Wherever a method is named below, the value is a machine-learned estimate of what it would give, not a calculation or measurement. Some random noise has been added.

At the estimated HSE06 level, the defect-pair binding energy for germanium with the Ru_i defect sitting right next to F at an interstitial site (remark: all defects neutral) is about 1.1 eV.
Note on the defect in germanium made by adding one Ti atom in an interstitial position to a cluster of two Sb substituted next to a vacancy: sequential binding energy (energy with which the preformed neutral cluster holds one further neutral interstitial) with estimated HSE06 is 2.00 eV.
This section concerns the interface between Sn(100) and FeB-type TiSi(001) containing B at a dose of 1.4e15 cm^-2 (remark: this method has passed no lab check, and failed one on pairs that react), whose interfacial work of separation (both surfaces relaxed, impurity retained by the one that binds it more strongly) in estimated r2SCAN+rVV10 is 1.1 J/m².
The estimated HSE06 data give the defect-pair binding energy (all species neutral, positive for attraction) for P on the O sublattice in the first coordination shell of a single Se atom replacing O in bixbyite Y2O3 as 1.2 eV.
Note on the 1NN complex of the H_O substitutional defect with Mn substituting for Ga in InGaZnO4 (P2/m): pairing energy (isolated neutral defects minus neutral pair, positive if bound) with estimated HSE06 is -0.31 eV.
For reference, the estimated r2SCAN dopant segregation energy for an interstitial Cu atom at the Si(001) face beneath a layer of BaGe6 (relaxed from COD 4341768) (remark: an idealized interface) is -2.1 eV.
Q: What is the estimated HSE06 pair dissociation energy (energy needed to split the neutral pair into isolated neutral defects) for the O_Si substitutional defect paired with the Fe_i defect at nearest-neighbour distance in SiGe (F-43m)? A: 1.7 eV.
Result for the complex formed when an interstitial B atom joins the vacancy-dopant cluster Al4V in Si, estimated HSE06 level, incremental binding energy (separate cluster and interstitial minus the combined complex, all neutral): 3.7 eV.
Note that the estimated HSE06 neutral complex binding energy for the nearest-neighbour configuration of an interstitial Zr atom and the B_i defect in α-quartz SiO2 is 1.93 eV.
This section concerns a single vanadium interstitial in the interfacial region of ReSi/Si(111) (remark: an idealized interface), whose segregation energy (final minus initial energy as the dopant leaves the semiconductor interior for the best interface site) in estimated r2SCAN is -2.3 eV.
For one Be atom in place of a host Si atom directly beside Al substituting for Ge in SiGe (F-43m), the estimated HSE06 pair dissociation energy (energy needed to split the neutral pair into isolated neutral defects) is 0.0 eV.
Question: For Al occupying one Si site at an interface site in the Lu (hcp)/Si(001) stack (remark: an idealized interface), what is the dopant segregation energy (positive if the dopant prefers the semiconductor interior to every interface site) in estimated r2SCAN? Answer: about -1.1 eV.
